Values estimated by a neural network for possibly hypothetical materials (not calculations)

Na3Ga6Ge2B3As (space group Cmcm) by ML-r2SCAN meta-GGA => bulk modulus B 64 GPa